Rough figures, taken from calculations and perturbed at random

alumina (Al₂O₃) (space group C2/m), interstitial Ga (Gaᵢ) diffusion, θ-phase, charge state +3 | approximate HSE06 hybrid DFT | migration energy (E_m) parallel to [0 1 0] 0.96 eV
zinc oxide (ZnO) (space group P6₃mc), interstitial B (Bᵢ) diffusion, wurtzite, charge state +3 | approximate r2SCAN meta-GGA | migration barrier within the (0 0 1) plane 1.46 eV
silver (Ag) (space group Fm3̄m), diffusion of the Cr_{Ag}-V_{Ag} complex, fcc | approximate r2SCAN meta-GGA | migration barrier for 3D diffusion 0.84 eV